crystal & symmetry & functional & interband contribution to ε_2 at 1.25 eV \\
\hline
AuCaCr3Ni24W3 & P-6m2 & ML-r²SCAN & 49 \\
CuRhV & Imm2 & ML-r²SCAN & 38 \\
Ag8Ca14NbSn7 & P-1 & ML-r²SCAN & 26 \\
CuHf3Pt2Zn3 & P-62m & ML-r²SCAN & 23 \\